Surrogate-model predictions

Within surrogate r²SCAN+rVV10, P4/nmm SrHCl(001) on P63/mmc CuScO2(11-20) is found to have an ideal work of separation of 0.45 J/m^2.

Within surrogate r²SCAN+rVV10, the LaS(100) [Fm-3m]/Ba2CaWO6(112) [I4/m] interface (remark: this method failed a lab check: work of separation) is found to have an ideal work of separation of 1.3 J/m^2.

Within surrogate r²SCAN+rVV10, the Ca(100) [Fm-3m]/CaTe(100) [Fm-3m] interface (remark: this method failed a lab check: work of separation) is found to have an ideal work of separation of 0.55 J/m^2.

Within surrogate r²SCAN+rVV10, the ErMg(100) [Pm-3m]/Ge(110) [Fd-3m] interface (remark: this method failed a lab check: work of separation) is found to have an ideal work of separation of 2.85 J/m^2.

Within surrogate r²SCAN+rVV10, Co(0001) on YAlO3(100) (orthorhombic perovskite structure) (remark: this method failed a lab check: a work of adhesion's change between two substrates) is found to have an ideal work of separation of 1.38 J/m^2.

Within surrogate r²SCAN+rVV10, the TiAl3(001) [I4/mmm]/ZrB2(11-20) [P6/mmm] interface is found to have an ideal work of separation of 3.92 J/m^2.

Within surrogate r²SCAN+rVV10, the Nb(100) [Im-3m]/V3Ge(110) [Pm-3n] interface is found to have an ideal work of separation of 4.97 J/m^2.

Within surrogate r²SCAN+rVV10, P-3m1 Co2AlSi2(0001) on Pm-3m TmIn3(111) is found to have an ideal work of separation of 2.18 J/m^2.